compound, functional, interfacial energy [J/m^2]
Ta2Co/gallium phosphide (100) Schottky contact, ML-r2SCAN, 0.5